ML estimates for real and hypothetical materials (not first-principles results):

[ML-DFT-r2SCAN] amorphous Ni-Si (48 at.% Si, balance Ni) (remark: a learned potential made the glass): formation energy = -0.34 eV/atom
[ML-DFT-r2SCAN] La7Rh4Pd (Cm): shear modulus = 14.2 GPa
[ML-DFT-HSE06] amorphous indium lanthanum yttrium silicon oxide (La/(In+La+Y+Si) = 0.39, Y/(In+La+Y+Si) = 0.11, Si/(In+La+Y+Si) = 0.09) (remark: a learned potential made the glass): predicted gap with tail states = 4.26 eV
[ML-r2SCANh] rhombohedral Ba3W2O9 (R-3c): static dielectric constant = 16.7
[ML-r2SCAN+rVV10 with HSE06 band edges] BiF3 (101)/Ge (100) heterointerface: valence offset (film less substrate) = -4.69 eV
[ML-DFT-r2SCAN] cubic Cu3AuTiTe4 (P-43m), temperature: 300: mean lattice thermal conductivity with one isotope of each element at 300 K by the Boltzmann equation in r2SCAN = 1.96 W/(m K)
[ML-DFT-r2SCAN] rhombohedral TiAl2CoPdPt3 (R-3m): plasma frequency = 3.64 eV
[ML-r2SCAN+rVV10] BaZrO3 (110)/BaAgSb (11-20) interface (remark: this method failed a lab check): work of separation = 0.93 J/m²